Estimates, from a fitted model

Columns: ML-estimated refraction index; ML-estimated nanoindentation hardness [GPa]; ML-estimated shear modulus [GPa]; ML-estimated highest phonon frequency [wavenumbers]
Li2Gd2CoHO6: 2.07, 6.8, 58, 1205
CaMoO3(SeO3): 1.94, 3.0, 25.2, 965
SrZn(SiS3)2: 2.23, 3.8, 22.8, 596
Ca2ScCoO5: 2.01, 7.0, 55, 745
LiY0.97Er0.03F4: 1.46, 2.6, 35.4, 467
PdCl4: 2.39, 1.2, 7.8, 427
Cs3SrBr5: 1.64, 0.29, 7.2, 134
Cs0.75Rb0.25Br: 1.67, 0.17, 8.3, 89.2
Al0.07Ga0.93As: 3.38, 6.5, 45.5, 342
CsAu3O5: 2.37, 3.9, 23.3, 678
EuZnGeHO5: 1.88, 7.1, 47.3, 1484
KLiWO4: 1.62, 2.3, 13.4, 958
Ba2FeSnSO3: 2.47, 3.4, 32.9, 600
Sb2Rh4O9 (Pbam, No. 55): 2.96, 9, 63, 686
Sr(HO)2: 1.58, 2.5, 19.6, 3942
K3Rb2Pr3NiF16: 1.46, 2.0, 24.4, 492
Sr3Yb2Cl2O5: 1.85, 4.9, 41.2, 556
LiHI2: 1.87, 0.62, 5.1, 1470
Fe0.975Mn0.018Mg0.005Ca0.002C0.95V0.05O3: 1.88, 3.7, 43.8, 1446
C7O2Na2F5: 1.55, 1.8, 8.0, 1948
MoIr3O8: 1.57, 15, 91, 804
RbSrF3: 1.39, 0.9, 21.8, 324
TaCu3O4: 2.62, 4.5, 26.6, 785
H2I4Zn: 1.95, 0.9, 5.2, 1320